Sr2Al2TeSeF2 (P4mm, no. 99)
functional: ML-hybrid DFT (HSE06)
ion-clamped dielectric constant: 6.21

hexagonal InGaO3(0001)/hexagonal ZnO(11-20) heterojunction
functional: ML-r²SCAN+rVV10 with HSE06 band edges
valence-band edge of InGaO3 above that of ZnO: -0.73 eV

tetragonal SnO2(100)/cubic BaSnO3(110) heterojunction, fit 2
functional: ML-r²SCAN+rVV10 with HSE06 band edges
valence-band edge of SnO2 above that of BaSnO3: -0.14 eV

RbTi6N8 (P21/m, no. 11)
functional: ML-DFT (r2SCAN)
bulk modulus B_0: 118 GPa

Hf3Al4Si4C2 (P4/mcc, no. 124)
functional: ML-DFT (r2SCAN)
estimated energy gap: 0.00 eV

Tl2Ag2Hf3Se8 (C2/m, no. 12), neutral missing silver atom (v(Ag)), μ_Ag at the Ag-rich limit
functional: ML-DFT (r2SCAN)
formation enthalpy: 0.54 eV

Sn2As4Ru (Cmm2, no. 35)
functional: ML-r²SCAN+rVV10
estimated energy gap: 0.00 eV

Pb(001)–C-ended Ti3AlC(111) (antiperovskite structure) interface
functional: ML-r²SCAN+rVV10
remark: this method failed a lab check
separation work: 1.67 J/m^2